- Mn6FeIr (P4/mmm, tetragonal): ML-DFT-r2SCAN highest plasma frequency 3.6 eV